# Output of a DFT surrogate for possibly hypothetical materials (not first-principles results)

[an ML model of a dielectric-dependent hybrid+SOC] KNb0.25Ta0.75O3/KNb0.5Ta0.5O3 heterojunction (substrate: Sr0.5Pb0.5SnO3(001)) (remark: this method failed a lab check): valence band offset Ev(KTa0.75Nb0.25O3) − Ev(KTa0.5Nb0.5O3) = -0.05 eV
[ML-DFT-HSE06] Rb4Nb9O16 (Fmm2): estimated bandgap energy = 0.00 eV